Machine-learning estimates, not calculations

[estimated HSE06] monoclinic HfO2 (space group P21/c), complex of W replacing a Hf atom and a Cu interstitial: pair binding energy at total charge +1 = 0.39 eV
[ML-estimated HSE06 hybrid DFT] β-Si₃N₄ (space group P6₃/m), vanadium at an interstitial site next to substitutional Ga on the N site: binding energy ((Ga_N-vanadiumᵢ)⁻ formed from Ga_N⁻ + vanadiumᵢ⁰, energy cost of separating the pair) = 1.95 eV
[ML-estimated HSE06] bixbyite In2O3 (space group Ia-3), substitutional As on the O site adjacent to an interstitial F atom: binding energy of the pair in charge state 0 = 1.04 eV
[ML-estimated HSE06] m-ZrO2, Ta in place of one Zr atom beside Nb on the Zr site: stabilization energy of the pair in Nb_Zr(0) + Ta_Zr(+1) → Nb_Zr–Ta_Zr(+1) = 0.06 eV
[ML-estimated HSE06] bulk 2H-WSe2, nearest-neighbour configuration of one Cl atom in place of a host Se atom and interstitial Mn: energy released by the reaction Cl_Se(+1) + Mn_i(0) → Cl_Se–Mn_i(+1) = 0.44 eV
[ML-estimated HSE06] ZnTe (space group F-43m), C on Te's site next to interstitial vanadium (V, which isn't a vacancy): binding energy Eb (energy cost of separating the pair) for neutral defects = 3.51 eV
[surrogate HSE06] hexagonal La2O3, one Y atom in place of a host La atom adjacent to the Ti_La substitutional defect: binding energy of the neutral pair = 0.1 eV
[estimated HSE06] quartz-type GeO2, Br on O's site next to Nb on Ge's site: complex binding energy for total charge 0 = 0.67 eV